Rough figures, taken from calculations and perturbed at random

When the (Sn_Hf + F_i) complex in monoclinic HfO2 in P21/c is calculated with approximate DFT-HSE06 (remark: Sn_Hf–F_i can rearrange into a lower defect; the host may rearrange around F_i(0); F_i can rearrange into a lower defect), the pair binding energy (> 0 is attractive) for neutral pair from neutral constituents is -0.2 eV. When Sc migration by the vacancy mechanism in GaAs in F-43m (zinc-blende, on Ga's site, paired with a vacancy of Ga, charge -3) is calculated with approximate DFT-r2SCAN, the three-dimensional migration energy is 2.19 eV. We ran approximate DFT-HSE06 on Al on Si's site next to O on N's site in Si2N2O in Cmc21 and found that its pair binding energy (> 0 is attractive) for Al_Si^{×} + O_N^{•} ⇌ (Al_Si–O_N)^{•} is 1.1 eV. We ran approximate DFT-HSE06 on the (V_Al + H_i) complex in theta-Al2O3 (remark: v_Al(-3) may not be converged) and found that its pair binding energy (> 0 is attractive) for Fermi energy at mid-gap is 2.88 eV.